Output of a DFT surrogate for possibly hypothetical materials (not simulated directly)

yttrium borate (#4), N_{O} by ML-r²SCAN with HSE06 band edges (remark: further charges may be stable) → transition level ε(+/0) measured from the VBM 1.55 eV
Sc2Ga3Zn2 (Cmmm), neutral Sc vacancy, Sc-rich by ML-r2SCAN → E_f 2.49 eV
SrPd2Al (#139) by ML-r2SCAN → incompressibility 59 GPa
Co2AuGe (#194), (10-10) surface plane by ML-r2SCAN → surface energy γ 1.19 J/m^2
amorphous Al75La15Si10 oxide by ML-r2SCAN (remark: a learned potential made the glass) → E_form -3.22 eV atom⁻¹
Ca13Hf4Co4Cu3Sb7P8 (#146) by ML-r2SCAN → ε_elec from r2SCAN 14.5
CsKTeO3 (P2/c) by ML-r2SCAN → conduction-band effective mass 1.64 m_0
amorphous Sb86Y14 oxide by ML-HSE06 (remark: a learned potential made the glass) → estimated band gap including tail states 3.57 eV
SrScAsO (#44) by ML-r2SCAN → heat of formation -2.36 eV atom⁻¹
amorphous Fe60P20Ga20 by ML-r2SCAN (remark: a learned potential made the glass) → E_form -0.08 eV atom⁻¹
Pd(001) on RhSi(110) (FeSi type) by ML-r²SCAN+rVV10 (remark: this method failed a lab check) → separation work 3.86 J/m^2
Ta3Ru on top of amorphous Al2O3, interfacial oxygen 7 nm⁻² by ML-r2SCAN (remark: a learned potential made the glass; this method failed a lab check) → gate electrode EWF 4.34 eV
Ta3Ru8Sn5 (#166) by ML-r2SCAN → heat of formation -0.30 eV atom⁻¹
amorphous Ti60Ba40 oxide by ML-r²SCAN with HSE06's shift (remark: a learned potential made the glass; this method failed a lab check) → estimated Tauc band gap 4.57 eV
AgBi2ScS5 (#36), neutral v_{S}, S-rich growth conditions by ML-r²SCAN+rVV10 → E_f 1.48 eV
In0.375Ga0.625As0.8125Sb0.1875–In0.5Al0.5P heterointerface, strained to GaAs (001) by ML-HSE06+SOC (remark: this method failed a lab check) → CBO (In0.5Al0.5P − In0.375Ga0.625As0.8125Sb0.1875) 0.42 eV